* BaTiO3(010) (Amm2) on top of Bi2Te2S(0001) (R-3m): ML-r2SCAN+rVV10 with HSE06 band edges valence band offset ΔEv (positive if lower in the substrate) -1.7 eV
* CdS(11-20) (P63mc) on top of KLaO2(0001) (R-3m): ML-r2SCAN+rVV10 with HSE06 band edges valence band offset ΔEv (positive if lower in the substrate) -1.9 eV
* Fm-3m LiBr(100) on Pm-3m KMgF3(110): ML-r2SCAN+rVV10 with HSE06 band edges valence band offset ΔEv (positive if lower in the substrate) 3.6 eV
* RbAu(110) (Pm-3m) on top of La2Pd2O5(100) (P42/m): ML-r2SCAN+rVV10 with HSE06 band edges valence band offset ΔEv (positive if lower in the substrate) 1.8 eV